Estimates, from a fitted model

For each compound: ML-estimated total thermal conductivity [W m⁻¹ K⁻¹]; ML-estimated shear modulus [GPa]; ML-estimated formation enthalpy [eV/atom]; ML-estimated thermal expansion coefficient [10⁻⁶/K]; ML-estimated Debye temperature [K]
Si3Li2.7825N0.9275O0.22, 4.29 41 -0.49 15.5 566
Ga2S2.91Se0.09, 2.24 25 -1.0 9.3 305
TbPb2I7, 0.401 6.8 -1.0 25.3 104
O5SiTb2, 3.18 62 -3.7 7.4 431
Ca5P3Se12F [No. 176], 0.86 18 -1.3 17.7 232
Na2TiO3, 2.85 34 -2.7 17.9 469
AgIrO2, 11.7 41 -0.55 4.1 259
Co0.54Ba0.46F2, 1.62 28 -3.2 16.7 320
Cs2Fe3SiTl2S8, 0.91 12 -0.9 17.5 186
Mn3As7, 3.01 54 -0.24 16.5 345
Rb4Ca3BeSb4, 1.12 12 -0.74 23.5 178
Ge2As2Se5, 0.93 20 -0.25 17.5 211
Pd2PbSe6, 2.18 18 -0.30 9.6 185
CsCuF3, 1.28 16 -2.4 22.0 228
Sr3Al2O5F2, 3.02 67 -3.6 12.0 528
Li3SbSe4, 2.07 10 -0.9 17.8 206